Estimates, from a fitted model

Columns: ML-estimated E_g [eV]; ML-estimated bulk modulus [GPa]; ML-estimated thermal conductivity k [W/(cm K)]
Bi$_{2}$O$_{2.98}$As$_{0.02}$ is 2.93, 57, 0.0107
Ba$_{3}$Sc$_{4}$O$_{9}$ is 5.17, 121, 0.0259
Na0.94Sr0.06BaSb is 1.05, 28.3, 0.0105
RbNbAs2S8 is 1.94, 17.0, 0.0116
Co$_{0.85}$Cd$_{0.15}$Cl$_{3}$ [R$\bar{3}$] is 2.48, 19.9, 0.0142
LiIn$_{2}$Cu$_{0.99}$Ag$_{0.01}$Se$_{4}$ is 1.43, 44.3, 0.0253
Rb$_{2}$Ge$_{4}$MoN$_{4}$O$_{6}$ is 3.08, 56, 0.0300
BiAsSe3 is 0.85, 37.9, 0.0062
Na$_{2}$ZnSnS$_{4}$ is 2.59, 30.1, 0.0194
CsHgBr$_{2.25}$F$_{0.75}$ is 2.83, 23.2, 0.00377
Sn$_{0.9}$Pb$_{0.1}$O [Pnma] is 1.50, 34.1, 0.0225
GdAlO2.9Si0.1 is 6.96, 199, 0.052
Cs$_{3}$Sb$_{0.4}$Bi$_{1.6}$Cl$_{9}$ is 2.95, 14.0, 0.00297
Ge$_{0.93}$Cr$_{0.07}$Te is 0.59, 37.7, 0.0144
Al0.77In0.23As0.93Sb0.07 is 1.90, 70, 0.082
NaMg$_{3}$Sn$_{5}$Hg$_{3}$O$_{15}$ is 3.18, 135, 0.0344